Estimated by a model fitted to DFT

| Crystal | Theory | Remark | Work of separation [J/m²] |
|---|---|---|---|
| hexagonal boron nitride (0001) covered by TbHg(110) | ML-predicted r²SCAN+rVV10 | this method failed a lab check: work of separation | 0.55 |
| R-3m Bi(01-12) on P-3m1 CaMg2As2(0001) | ML-predicted r²SCAN+rVV10 | this method failed a lab check: work of separation | 0.51 |
| LiPd(10-11) covered by tantalum digermanide (10-11) | ML-predicted r²SCAN+rVV10 | - | 2.75 |
| HoRh(110) covered by niobium arsenide (001) | ML-predicted r²SCAN+rVV10 | - | 3.45 |
| copper(110) covered by scandium monogermanide (001) | ML-predicted r²SCAN+rVV10 | - | 2.52 |
| P63/mmc Ti3SiC2(0001) on Pca21 ZrO2(110) | ML-predicted r²SCAN+rVV10 | this method failed a lab check: work of separation | 2.83 |
| Sr3Ti2O7(001) covered by tantalum hemicarbide (0001) | ML-predicted r²SCAN+rVV10 | this method failed a lab check: work of separation | 1.31 |
| niobium(110) covered by molybdenum(110) | ML-predicted r²SCAN+rVV10 | - | 5.02 |
| C2/m TaSb2(10-1) on Fm-3m LaN(100) | ML-predicted r²SCAN+rVV10 | this method failed a lab check: work of separation | 0.99 |
| Na4OI2(001) covered by aluminum tantalate (010) | ML-predicted r²SCAN+rVV10 | - | 0.58 |
| Cu3Au(111)/niobium monoboride (010) stack | ML-predicted r²SCAN+rVV10 | this method has passed no lab check, and failed one on pairs that react | 3.55 |
| Na4OI2(001) covered by NiMnSb(100) | ML-predicted r²SCAN+rVV10 | this method failed a lab check: work of separation | 0.55 |
| copper(I) sulfide (102) covered by La2GeI2(0001) | ML-predicted r²SCAN+rVV10 | - | 0.26 |
| KPrO2(10-14) covered by Ru2Si(001) | ML-predicted r²SCAN+rVV10 | this method failed a lab check: work of separation | 1 |
| Zr3Al3C5(0001) covered by Sr2Nb5O9(001) | ML-predicted r²SCAN+rVV10 | - | 1.73 |
| niobium pentoxide (001) covered by dicobalt boride (101) | ML-predicted r²SCAN+rVV10 | this method failed a lab check: work of separation | 1.36 |
| zinc(0001)/strontium hafnate (001) stack | ML-predicted r²SCAN+rVV10 | this method failed a lab check: a work of adhesion's change between two substrates | 0.83 |
| nickel(100) covered by molybdenum disilicide (110) | ML-predicted r²SCAN+rVV10 | - | 4.54 |
| lanthanum monosulfide (100) covered by Pt6Si5(001) | ML-predicted r²SCAN+rVV10 | - | 2.25 |
| Ca4P2O(001) covered by barium selenide (100) | ML-predicted r²SCAN+rVV10 | - | 1.13 |
| hexagonal cadmium sulfide (0001)B covered by tantalum hemicarbide (0001) | ML-predicted r²SCAN+rVV10 | this method failed a lab check: work of separation | 3.17 |
| aluminum(100) covered by palladium monotelluride (10-10) | ML-predicted r²SCAN+rVV10 | - | 1.78 |
| ScPd3(110) covered by rhodium monotelluride (10-10) | ML-predicted r²SCAN+rVV10 | - | 2.53 |
| copper(111) covered by tantalum monoboride (010) | ML-predicted r²SCAN+rVV10 | - | 4.17 |
| sodium chloride (110) covered by triiron silicide (100) | ML-predicted r²SCAN+rVV10 | this method failed a lab check: work of separation | 0.57 |
| P63/mmc BN(0001) on P-3m1 Mg3Sb2(0001) | ML-predicted r²SCAN+rVV10 | - | 0.31 |
| Nb3S4(10-10) covered by FeAl6(001) | ML-predicted r²SCAN+rVV10 | - | 1.9 |
| I41/amd TaBO4(110) on F-43m GaN(110) | ML-predicted r²SCAN+rVV10 | - | 1.03 |
| R32 Ni3S2(01-12) on Pm-3m LaSn3(110) | ML-predicted r²SCAN+rVV10 | - | 2.53 |
| Pm-3m TmTl(111) on Im-3m W(111) | ML-predicted r²SCAN+rVV10 | - | 3.14 |
| dinickel germanide (101) covered by 1T'-MoTe2(001) | ML-predicted r²SCAN+rVV10 | - | 1.07 |
| ThRh3(110) covered by ruthenium(0001) | ML-predicted r²SCAN+rVV10 | - | 4.43 |